# ML estimates for real and hypothetical materials (not simulated directly)

Compound	Space group	Theory	Remark	Result
Rb2FeSnCl6	Fm-3m	ML-r2SCAN+U+rVV10	-	formation energy from the elements -1.59 eV per atom
Nb2Pd15Rh12	C2/m	ML-DFT (PBEsol)	-	formation energy from the elements -0.10 eV per atom
P6_3/mmc Ru2B3(10-10)/F-43m BAs(100)	-	ML-r2SCAN+rVV10	this method failed a lab check	interfacial work of separation 2.80 J/m2
Pb5Tc2O12	C2/c	ML-DFT (r2SCAN)	-	shear modulus of elasticity 13.7 GPa
glassy tantalum-iridium-hydrogen (52 at.% Ta, 28 at.% Ir and 20 at.% H, ρ = 2.178 g/cm³)	-	ML-r2SCAN+rVV10	a learned potential made the glass	elastic modulus (E) 183 GPa
amorphous Sn55Mo45 oxide	-	ML-DFT (r2SCAN)	a learned potential made the glass	static k value 13.1
ZnSi2	Fm-3m	ML-DFT (r2SCAN)	-	bulk resistivity at room temperature 12.3 μΩ cm
Zr2NiPt9	P4/mmm	ML-DFT (r2SCAN)	-	bulk modulus K 239 GPa